Estimates, from a fitted model

-- ML-estimated E_g of KSbTe₂ is 0.51 eV
Na₆Si₂S₇ (C2/c) -> ML-estimated volume per atom: 23.8 Å³